Learned estimates of DFT results for possibly hypothetical materials (not first-principles results).

Au3SiSn2 (I4/mmm) | ML-r2SCAN meta-GGA | highest plasma frequency: 8.17 eV
Fe5HoP3 (Pnma) | ML-r2SCAN meta-GGA | highest plasma frequency: 2.01 eV
Rh6Zr5 (P6_3/mcm) | ML-r2SCAN meta-GGA | highest plasma frequency: 2.99 eV
Sr2Ni3AgSn4 (P-4m2) | ML-r2SCAN meta-GGA | highest plasma frequency: 4.89 eV